Approximate values from a learned model.

ML-r2SCAN+rVV10 run on melt-quenched amorphous Si-B-O-N (cation ratio Si:B = 94:6, N/(N+O) = 0.5) (remark: a learned potential made the glass) finished: formation energy = -1.9 eV/atom
ML-r2SCAN+rVV10 run on melt-quenched amorphous GeS (atomic ratio Ge:S = 25:75) (remark: a learned potential made the glass) finished: formation energy = -0.2 eV/atom
ML-r2SCAN+rVV10 run on amorphous Fe44P28Hf28 oxide (remark: a learned potential made the glass) finished: formation energy = -2.8 eV/atom
ML-r2SCAN+rVV10 run on melt-quenched amorphous NbLaWOx (Nb:La:W = 40:35:25) (remark: a learned potential made the glass) finished: formation energy = -3.0 eV/atom
ML-r2SCAN+rVV10 run on melt-quenched amorphous titanium tellurium oxide (Ti0.66Te0.34O2) (remark: a learned potential made the glass) finished: formation energy = -2.5 eV/atom
ML-r2SCAN meta-GGA run on a-Ir–Ni (83 at.% Ir and 17 at.% Ni) (remark: a learned potential made the glass) finished: formation energy = 0.2 eV/atom
ML-r2SCAN+rVV10 run on amorphous P14Ga31Se35Te20 (remark: a learned potential made the glass) finished: formation energy = -0.3 eV/atom
ML-r2SCAN+rVV10 run on melt-quenched amorphous Si-Li-O-N (cation ratio Si:Li = 90:10, N/(N+O) = 0.2) (remark: a learned potential made the glass) finished: formation energy = -2.5 eV/atom
ML-r2SCAN meta-GGA run on a-Fe–Co–B (91 at.% Fe, 4 at.% Co and 5 at.% B) (remark: a learned potential made the glass) finished: formation energy = 0.1 eV/atom
ML-r2SCAN+rVV10 run on melt-quenched amorphous Zr-Si-O-N (cation ratio Zr:Si = 56:44, N/(N+O) = 0.1) (remark: a learned potential made the glass) finished: formation energy = -3.1 eV/atom
ML-r2SCAN+rVV10 run on melt-quenched amorphous SiNbPbOx (Si:Nb:Pb = 56:32:12) (remark: a learned potential made the glass) finished: formation energy = -2.8 eV/atom
ML-r2SCAN meta-GGA run on a-Y–Zr–Cu (76 at.% Y, 16 at.% Zr and 8 at.% Cu) (remark: a learned potential made the glass) finished: formation energy = 0.1 eV/atom